Learned estimates of DFT results for known or invented materials:

Calculations on the (110) surface of Li2BeGeS4 (I-4) (from the bulk band edges) with ML-HSE06 hybrid DFT yield an ionization energy of 7.2 eV.